A machine-learned model estimated all of the following values to approximate the stated functional; they are not calculations or measurements. Some random noise has been added.

Applied to a single Bi atom replacing Ge adjacent to the Cr-on-Ge substitution in germanium, ML-predicted HSE06 gives the neutral-pair binding energy as 0.90 eV.
Using ML-predicted HSE06, we find that the neutral binding energy (referenced to the two isolated neutral defects, positive if pairing is favoured) for a complex of a single Pd interstitial and Ga at a site normally held by In at nearest-neighbour separation in In2O3 is 0.8 eV.
ML-predicted r2SCAN | substitutional P located at the Si(110)/TaRh3 (relaxed from COD 1537859) boundary (remark: an idealized interface) | best-site segregation energy | -1.03 eV
In the case of a defect pair in germanium with Bi at a site normally held by Ge next to In occupying one Ge site (remark: all defects neutral), the pair binding energy from ML-predicted HSE06 is about 0.88 eV.
Here the segregation energy (best interface site versus semiconductor bulk, negative values favour pile-up) for Ge occupying one Si site at the interface between FeCo2Si (Heusler type) and Si(110) (remark: an idealized interface) is given by ML-predicted r2SCAN as 0.2 eV.
